We used a machine-learned model to estimate what the named method would give for every value below; these are not calculations or measurements. Some random noise has been added.

Result for the Ni_i–Al_Si center in diamond cubic elemental silicon (Fd-3m, No. 227), estimated HSE06 level, binding energy (positive if they attract) (between neutral defects): 1.2 eV.
If you need the neutral-interstitial binding energy for the Ag interstitial held at a complex of one vacancy and one N on adjoining lattice sites in Ge, estimated HSE06 gives 3.7 eV.
The predicted complex binding energy (isolated defects minus complex) for neutral pair from neutral constituents for interstitial sulfur complexed with interstitial iron in zinc-blende Si$_{0.5}$Ge$_{0.5}$ (long-range-ordered alloy), using estimated HSE06, is about 1.7 eV.
The predicted binding energy (positive if they attract) (between neutral defects) for the (Hf_i + Cu_Ge) complex in α-Ge, using estimated HSE06, is 2.1 eV.
Estimated pair binding energy (positive if bound) for neutral defects for Sr on Ge's site next to interstitial Ni in diamond-cubic Ge (Fd-3m) (estimated HSE06): 1.8 eV.
At the estimated HSE06 level, the E_b for neutral defects (energy released on pairing) for a substitutional tantalum dopant paired with the vanadium interstitial in germanium is 1.96 eV.
The estimated HSE06 number for the stepwise interstitial binding energy of a cluster of three S substituted next to a vacancy in Si with one Al atom in an interstitial position attached (remark: all defects neutral) is 2.5 eV.
We report the estimated HSE06 binding energy Eb for neutral defects (isolated defects minus complex) for a vacancy of Ge next to Fe on Ge's site in zinc-blende SiGe (F-43m, an ordered alloy) as about 0.26 eV.
According to estimated HSE06, the stepwise interstitial binding energy for the vacancy-centred Zn3V cluster in elemental silicon-I after capturing the O interstitial (remark: all defects neutral) equals about 2.4 eV.
Note that the estimated HSE06 binding energy (positive if they attract) (between neutral defects) for a vanadium-for-Si substitution neighboring a Br-for-Ge substitution in zinc-blende SiGe (long-range-ordered alloy) is 1.5 eV.
System: the Cr-Cu pair (Cr$_\text{i}$–Cu$_\text{i}$) in diamond-cubic germanium; functional: estimated HSE06; binding energy (positive if they attract) (between neutral defects): 0.94 eV.
The estimated HSE06 functional places the total binding energy for a complex of one vacancy and two S and two In on adjoining lattice sites in α-Ge (remark: all defects neutral) at about 5.7 eV.
For an interstitial Cr atom adjacent to an interstitial Cr atom in diamond cubic Si, the estimated HSE06 complex binding energy (neutral pair from neutral constituents, positive means attraction) is 1.2 eV.
The estimated HSE06 value of the incremental binding energy (separate cluster and interstitial minus the combined complex, all neutral) for the vacancy-centred Be2V cluster in diamond-cubic germanium (Fd-3m, #227) with the Cl_i defect attached is about 4.4 eV.
For Li_Ge–Sc_Ge in zincblende SiGe (an ordered alloy), estimated HSE06 gives the pair binding energy (neutral defects, positive if bound) as 3.1 eV.
For the Zr_i defect trapped by a cluster of one Ge substituted next to a vacancy in diamond cubic Si (Fd-3m) (remark: all defects neutral), estimated HSE06 gives the incremental interstitial binding energy as 3.3 eV.
For the attachment energy (one extra neutral interstitial joining a neutral cluster, positive if bound) of the complex formed when an extra H atom between lattice sites joins a vacancy decorated with four Sb on adjacent substitutional sites in diamond-cubic germanium (Fd-3m), estimated HSE06 yields 1.0 eV.
The estimated HSE06 prediction for the vacancy-dopant cluster binding energy (amount by which the neutral cluster lies below all its isolated neutral parts) of a monovacancy with one In and two S substituted in its first shell in Ge is 5.53 eV.
